{"compound": "orthorhombic Bi₃Y₂Tb", "space_group": "Immm", "method": "ML-r2SCAN+rVV10", "absorption of a small sphere in water (700 to 1350 nm) [μm²/μm³]": 4.24}